Estimates for ideal, clean interfaces

We ran ML-estimated r2SCAN+rVV10 on CdTe(110) (F-43m) on top of Ag2O3(110) (Fdd2) and found that its ideal work of separation is 2.1 J m⁻².
When Ta2C(01-11) (P-3m1) on top of NbO(110) (Pm-3m) is calculated with ML-estimated r2SCAN+rVV10, the ideal work of separation is 2.2 J m⁻².
We ran ML-estimated r2SCAN+rVV10 on Cr3C2(001) (Pnma) on top of Gd3BiO3(100) (C2/m) (remark: this method failed a lab check: work of separation) and found that its ideal work of separation is 2.6 J m⁻².
When Ni3Se2(01-12) (R32) on top of ZnTe(110) (F-43m) is calculated with ML-estimated r2SCAN+rVV10 (remark: this method failed a lab check: work of separation), the ideal work of separation is 1 J m⁻².
When Cu3Sn(100) (Pmmn) on top of PbF2(111) (Fm-3m) is calculated with ML-estimated r2SCAN+rVV10 (remark: this method failed a lab check: work of separation), the ideal work of separation is 0.5 J m⁻².
When Na3Sb(10-10) (P63/mmc) on top of BeS(110) (F-43m) is calculated with ML-estimated r2SCAN+rVV10, the ideal work of separation is 0.4 J m⁻².
When Fe3Al2Si4(010) (Cmcm) on top of Nb3Si2(110) (P4/mbm) is calculated with ML-estimated r2SCAN+rVV10, the ideal work of separation is 4.5 J m⁻².
We ran ML-estimated r2SCAN+rVV10 on P63/mmc ScTe(10-10) on P6/mmm NbAu2(11-20) and found that its ideal work of separation is 1.4 J m⁻².
When TaSb2(10-1) (C2/m) on top of Ca3SnO(110) (Pm-3m) is calculated with ML-estimated r2SCAN+rVV10 (remark: this method failed a lab check: work of separation), the ideal work of separation is 1.1 J m⁻².
When ZrO2(101) (P42/nmc) on top of YPO4(100) (I41/amd) is calculated with ML-estimated r2SCAN+rVV10, the ideal work of separation is 1.5 J m⁻².
When Nb2GaC(0001) (P63/mmc) on top of YFeO3(110) (Pnma) is calculated with ML-estimated r2SCAN+rVV10 (remark: this method failed a lab check: work of separation), the ideal work of separation is 3.2 J m⁻².
We ran ML-estimated r2SCAN+rVV10 on TaON(100) (P21/c) on top of YFeO3(100) (Pnma) and found that its ideal work of separation is 1.5 J m⁻².
When GaAs(100) (F-43m) on top of KNbO3(100) (Amm2) is calculated with ML-estimated r2SCAN+rVV10, the ideal work of separation is 0.7 J m⁻².
We ran ML-estimated r2SCAN+rVV10 on GaSb(110) (F-43m) on top of CsH(110) (Fm-3m) and found that its ideal work of separation is 1.1 J m⁻².
When Pd(001) on SnO2-ended BaSnO3(001) (cubic perovskite structure) is calculated with ML-estimated r2SCAN+rVV10 (remark: this method failed a lab check: a work of adhesion's change between two substrates), the ideal work of separation is 1.9 J m⁻².
We ran ML-estimated r2SCAN+rVV10 on Nb(110) on InTaO4(010) (wolframite structure) (remark: this method failed a lab check: a work of adhesion's change between two substrates) and found that its ideal work of separation is 2.7 J m⁻².